compound; symmetry; case; functional; formation energy [eV]
CaRhZn₆; P4/mmm, #123; neutral Vac_Zn, in the zinc-rich limit; ML-r²SCAN; 0.93